Estimates for ideal, clean interfaces

With estimated r2SCAN+rVV10, we obtain for R-3m Bi$_{3}$Se$_{4}$(0001) deposited on Cmcm zirconium disilicide (001) an interfacial work of separation of 1.02 J m⁻².
With estimated r2SCAN+rVV10, we obtain for Pnnm Pd$_{2}$B(101) deposited on Pnma calcium zirconate (100) (remark: this method failed a lab check: work of separation) an interfacial work of separation of 1.29 J m⁻².
With estimated r2SCAN+rVV10, we obtain for I4$_{1}$md niobium arsenide (001) deposited on R-3m PdCoO$_{2}$(01-12) an interfacial work of separation of 3.81 J m⁻².
With estimated r2SCAN+rVV10, we obtain for Fm-3m cobalt(110) deposited on P2$_{1}$2$_{1}$2$_{1}$ germanium difluoride (101) (remark: this method failed a lab check: work of separation) an interfacial work of separation of 1.51 J m⁻².
Calculations on Imm2 Cu$_{2}$SnTe$_{3}$(010) deposited on Fm-3m lanthanum monoselenide (100) with estimated r2SCAN+rVV10 yield an interfacial work of separation of 0.96 J m⁻².
Calculations on P6$_{3}$/mmc dysprosium(0001) deposited on C2/m cobalt monogermanide (100) with estimated r2SCAN+rVV10 yield an interfacial work of separation of 3.47 J m⁻².
Calculations on P4$_{2}$/mnm ruthenium dioxide (101) deposited on P6$_{3}$/m praseodymium bromide (10-10) with estimated r2SCAN+rVV10 (remark: this method failed a lab check: work of separation) yield an interfacial work of separation of 0.68 J m⁻².
With estimated r2SCAN+rVV10, we obtain for Pnma yttrium chromite (110) deposited on R-3m LiRhO$_{2}$(0001) an interfacial work of separation of 1.33 J m⁻².
Calculations on F-43m zinc telluride (110) deposited on Pnma germanium selenide (001) with estimated r2SCAN+rVV10 yield an interfacial work of separation of 0.29 J m⁻².
Calculations on R-3m RbTmS$_{2}$(10-11) deposited on Pm-3m potassium magnesium fluoride (100) with estimated r2SCAN+rVV10 yield an interfacial work of separation of 0.44 J m⁻².
Calculations on Fm-3m calcium oxide (100) deposited on Pa-3 magnesium ditelluride (110) with estimated r2SCAN+rVV10 yield an interfacial work of separation of 0.43 J m⁻².
With estimated r2SCAN+rVV10, we obtain for Fd-3m CoCr2O4(100) on P4/nmm NdOBr(001) an interfacial work of separation of 0.93 J m⁻².
Calculations on Pm-3m YbIn(100) deposited on P-43m copper tantalum telluride (100) with estimated r2SCAN+rVV10 (remark: this method failed a lab check: work of separation) yield an interfacial work of separation of 1.46 J m⁻².
Calculations on P2$_{1}$ ditellurium pentoxide (001) deposited on P-3m1 magnesium antimonide (10-11) with estimated r2SCAN+rVV10 yield an interfacial work of separation of 1 J m⁻².
With estimated r2SCAN+rVV10, we obtain for Pm-3m ZrIr3(111) on R-3m Bi(01-12) an interfacial work of separation of 2.56 J m⁻².
Calculations on Fm-3m potassium iodide (100) deposited on I-42d CuBSe$_{2}$(101) with estimated r2SCAN+rVV10 yield an interfacial work of separation of 0.42 J m⁻².
With estimated r2SCAN+rVV10, we obtain for P-3m1 Pr2O3(01-11) on Fm-3m CaF2(111) an interfacial work of separation of 1.08 J m⁻².
Calculations on Fd-3m HfW2(100) on Pnma TiSi(110) with estimated r2SCAN+rVV10 yield an interfacial work of separation of 4.33 J m⁻².
Calculations on P4$_{2}$/mnm germanium dioxide (100) deposited on Pnnm iron diselenide (010) with estimated r2SCAN+rVV10 yield an interfacial work of separation of 0.25 J m⁻².
Calculations on Fm-3m copper(100) deposited on I-42m Cu$_{2}$HgGeS$_{4}$(110) with estimated r2SCAN+rVV10 (remark: this method failed a lab check: work of separation) yield an interfacial work of separation of 1.82 J m⁻².
Calculations on I4/mmm zirconium trialuminide (001) deposited on P4$_{2}$/n Zr$_{3}$Si(100) with estimated r2SCAN+rVV10 yield an interfacial work of separation of 3.16 J m⁻².
Calculations on P6/mmm ThNi$_{2}$(10-10) deposited on P4/mmm PdHg(110) with estimated r2SCAN+rVV10 yield an interfacial work of separation of 2.77 J m⁻².
With estimated r2SCAN+rVV10, we obtain for Pm-3m LaMg(111) deposited on P-3m1 CaMg$_{2}$As$_{2}$(0001) (remark: this method failed a lab check: work of separation) an interfacial work of separation of 1.25 J m⁻².
With estimated r2SCAN+rVV10, we obtain for Fm-3m cobalt disilicide (110) deposited on I-42m Ag$_{2}$BaGeS$_{4}$(110) (remark: this method failed a lab check: work of separation) an interfacial work of separation of 1.38 J m⁻².
Calculations on I4/mmm barium peroxide (001) deposited on P4/nmm lanthanum oxychloride (001) with estimated r2SCAN+rVV10 yield an interfacial work of separation of 0.29 J m⁻².
With estimated r2SCAN+rVV10, we obtain for P21/m Ir4Si5(001) on R-3m PdCoO2(01-12) an interfacial work of separation of 2.88 J m⁻².
Calculations on Fd-3m TiW(111) [bcc (111)] deposited on Fm-3m dirhodium phosphide (111) with estimated r2SCAN+rVV10 yield an interfacial work of separation of 5.19 J m⁻².
Calculations on Fm-3m Ir(100) on Pm-3m TiRu(100) with estimated r2SCAN+rVV10 yield an interfacial work of separation of 6.57 J m⁻².
With estimated r2SCAN+rVV10, we obtain for Pca2$_{1}$ cobalt sulfarsenide (010) deposited on Fm-3m potassium selenide (110) an interfacial work of separation of 0.44 J m⁻².
Calculations on P-3m1 BaMg2Bi2(0001) on Fmmm Rb2P3(111) with estimated r2SCAN+rVV10 yield an interfacial work of separation of 0.49 J m⁻².
Calculations on Pm-3m ZrRh$_{3}$(100) deposited on P6$_{3}$/mmc lanthanum(0001) with estimated r2SCAN+rVV10 yield an interfacial work of separation of 4.08 J m⁻².
With estimated r2SCAN+rVV10, we obtain for Im-3m Ta(110) on Cmcm ZrGe2(010) an interfacial work of separation of 4.76 J m⁻².